1. Mo$_2$Bi$_2$O$_9$ (Pbcn): ML-DFT-r2SCAN estimated least direct gap slope with log volume 4.3 eV
2. Mg5O8 (C2/m): ML-r²SCAN+U estimated least direct gap slope with log volume -3.0 eV
3. CrMg$_3$O$_6$ (Cmc2$_1$): ML-DFT-r2SCAN estimated least direct gap slope with log volume 2.1 eV
4. ScNiCsF$_6$ (Imma): ML-r²SCAN+U estimated least direct gap slope with log volume 0.8 eV